Output of a DFT surrogate for known or invented materials (not calculations)

- Ni6Rh2W [C2/m, no. 12]: ML-DFT-r2SCAN plasma frequency 3.37 eV
- C2Co2LuY [P-4m2, no. 115]: ML-DFT-r2SCAN plasma frequency 2.07 eV
- Ba2RhZn2 [C2/m]: ML-DFT-r2SCAN plasma frequency 2.58 eV
- Cu2KSb2 [P-1, no. 2]: ML-DFT-r2SCAN plasma frequency 3.26 eV
- As12Ge8P4PdZn7 [P1, no. 1]: ML-DFT-r2SCAN plasma frequency 1.65 eV
- MnNa2ScSe4 [P2/m, no. 10]: ML-DFT-r2SCAN plasma frequency 1.47 eV
- As3C3Nb2Pd4 [C2/c, no. 15]: ML-DFT-r2SCAN plasma frequency 3.19 eV
- Co3W2Zn3Zr8 [P3m1, no. 156]: ML-DFT-r2SCAN plasma frequency 1.91 eV
- RhRu4VWZn [P4/mmm, no. 123]: ML-DFT-r2SCAN plasma frequency 3.97 eV
- Au3Mo2Ni3 [Immm, no. 71]: ML-DFT-r2SCAN plasma frequency 4.34 eV
- AlMnZn [P4/nmm, no. 129]: ML-DFT-r2SCAN plasma frequency 4.77 eV
- CeIn2Si [Pnma]: ML-DFT-r2SCAN plasma frequency 2.25 eV